AgGa7Al2 (I4/mmm), (116) surface by ML-DFT (r2SCAN) => workfunction 4.24 eV